These calculated values have been blurred a little, so none is exact

We ran approximate HSE06 on a nearest-neighbor pair of a Ta atom occupying a Hf site and La on the Zr site in HfZrO4 (Pc) (an ordered alloy) and found that its charge-neutral pair binding energy is 3.91 eV. When an interstitial F atom paired with Ca on the Ga sublattice at nearest-neighbour distance in wurtzite GaN is calculated with approximate HSE06 (remark: Ca_Ga–F_i(+1) can rearrange into a lower defect; Ca_Ga–F_i can rearrange into a lower defect; F_i can rearrange into a lower defect), the binding energy for Ca_Ga(0) + F_i(+1) → Ca_Ga–F_i(+1) is 0.82 eV. When substitutional La on the Hf site paired with a single La atom replacing Hf at nearest-neighbour distance in m-HfO2 is calculated with approximate HSE06, the binding energy (positive if they attract) (La_Hf(-1) + La_Hf(-1) → La_Hf–La_Hf(-2)) is 0.46 eV. We ran approximate HSE06 on the F_C-F_i complex in 4H-SiC and found that its fixed-charge binding energy for F_C(+3) + F_i(-1) → F_C–F_i(+2) is 5.39 eV. When an O interstitial beside an O atom at an interstitial site in α-Al2O3 is calculated with approximate HSE06, the binding energy for O_i(0) + O_i(0) → O_i–O_i(0) is 0.32 eV.